Machine-learning estimates, not calculations

R-3m PtCoO2(0001) on Pm-3n Nb3Sn(111); estimated r2SCAN+rVV10; ideal work of separation 5.86 J m⁻²
NdRhO₃(001) [Pnma] on top of SrHfO₃(001) [Pnma]; estimated r2SCAN+rVV10; ideal work of separation 3.23 J m⁻²
Cmcm YGe3(010) on P6/mmm YSi2(10-10); estimated r2SCAN+rVV10; ideal work of separation 2.16 J m⁻²
Pbcn AlTaO4(010) on P63/m PrBr3(11-20); estimated r2SCAN+rVV10; ideal work of separation 0.25 J m⁻²
CuInS₂(110) [I4̄2d] on top of CdZnTe₂(100) [P4̄m2] [zincblende (110)]; estimated r2SCAN+rVV10; ideal work of separation 0.39 J m⁻²
TiAl(101) on ZnO(11−20) (wurtzite structure); estimated r2SCAN+rVV10 (remark: this method failed a lab check: a work of adhesion's change between two substrates); ideal work of separation 2.64 J m⁻²
TiSi₂(010) [Fddd] on top of PbClF(001) [P4/nmm]; estimated r2SCAN+rVV10 (remark: this method failed a lab check: work of separation); ideal work of separation 0.57 J m⁻²
Cu₃Al(100) [Pmmn] on top of Cu₃Ge(100) [Pmmn]; estimated r2SCAN+rVV10; ideal work of separation 3.1 J m⁻²
Tl(0001) on top of Sc₂O₃(110); estimated r2SCAN+rVV10 (remark: this method failed a lab check: a work of adhesion's change between two substrates); ideal work of separation 0.58 J m⁻²
MoO₂(101̄) [P2₁/c] on top of Ta₅Si₃(110) [I4/mcm]; estimated r2SCAN+rVV10; ideal work of separation 3.17 J m⁻²
Sr(001) on top of MoB(110); estimated r2SCAN+rVV10 (remark: this method has passed no lab check, and failed one on pairs that react); ideal work of separation 1.94 J m⁻²
MnGa(001) [P4/mmm] on top of W₂C(111) [Pbcn]; estimated r2SCAN+rVV10; ideal work of separation 4.29 J m⁻²
Pm-3m YZn(110) on P-62m SrP(10-10); estimated r2SCAN+rVV10 (remark: this method failed a lab check: work of separation); ideal work of separation 1.53 J m⁻²
CeO₂(111) [Fm3̄m] on top of AgCl(100) [Fm3̄m]; estimated r2SCAN+rVV10; ideal work of separation 0.58 J m⁻²
CoSn(101̄0) [P6/mmm] on top of CrB(010) [Cmcm]; estimated r2SCAN+rVV10; ideal work of separation 3.55 J m⁻²
Pd₃Sn(111) [Pm3̄m] on top of RuP₂(010) [Pnnm]; estimated r2SCAN+rVV10 (remark: this method failed a lab check: work of separation); ideal work of separation 2.9 J m⁻²
TaN(101̄1) [P6̄2m] on top of Si(100) [Fd3̄m]; estimated r2SCAN+rVV10 (remark: this method failed a lab check: work of separation); ideal work of separation 2.53 J m⁻²
Pd(100) [Fm3̄m] on top of ZrGe₂(021) [Cmcm]; estimated r2SCAN+rVV10; ideal work of separation 3.6 J m⁻²
RhSi(110) [P2₁3] on top of PdS(101) [P4₂/m]; estimated r2SCAN+rVV10 (remark: this method failed a lab check: work of separation); ideal work of separation 1.9 J m⁻²
F-43m NiMnSb(100) on P63/mmc BaAgP(10-10); estimated r2SCAN+rVV10 (remark: this method failed a lab check: work of separation); ideal work of separation 1.66 J m⁻²
R32 Ni3Se2(10-11) on Immm V3B4(110); estimated r2SCAN+rVV10; ideal work of separation 2.55 J m⁻²
R3m BaTiO3(11-20) on Cc Ga2Se3(010); estimated r2SCAN+rVV10; ideal work of separation 1.08 J m⁻²
AuZn(100) [Pm3̄m] on top of CaI₂(0001) [P3̄m1]; estimated r2SCAN+rVV10 (remark: this method failed a lab check: work of separation); ideal work of separation 0.25 J m⁻²
B₂O₃(011̄1) [P3₁21] on top of AlInAs₂(100) [P4̄m2] [zincblende (110)]; estimated r2SCAN+rVV10; ideal work of separation 0.25 J m⁻²
PtCoO₂(112̄0) [R3̄m] on top of Zr₃AlN(001) [Cmcm]; estimated r2SCAN+rVV10; ideal work of separation 3.82 J m⁻²
Bi₂TeO₆(110) [Cmce] on top of Cu₂CdSnS₄(001) [I4̄2m]; estimated r2SCAN+rVV10; ideal work of separation 0.7 J m⁻²
W₂B(211) [I4/mcm] on top of LaAsTe(001) [Pnma]; estimated r2SCAN+rVV10 (remark: this method failed a lab check: work of separation); ideal work of separation 2.19 J m⁻²
Pnma ZrGe(010) on P6/mmm HfB2(10-11); estimated r2SCAN+rVV10; ideal work of separation 3.08 J m⁻²
Ba₂ZnN₂(110) [I4/mmm] on top of CaF₂(111) [Fm3̄m]; estimated r2SCAN+rVV10; ideal work of separation 0.53 J m⁻²
YPt₃(100) [Pm3̄m] on top of BaCu₂O₂(001) [I4₁/amd]; estimated r2SCAN+rVV10 (remark: this method failed a lab check: work of separation); ideal work of separation 2.35 J m⁻²
NbRh₃(110) [Pm3̄m] on top of Ir(100) [Fm3̄m]; estimated r2SCAN+rVV10; ideal work of separation 5.84 J m⁻²
CoGe₂(110) [Cmce] on top of Nb₆C₅(111̄) [C2/m]; estimated r2SCAN+rVV10; ideal work of separation 3.54 J m⁻²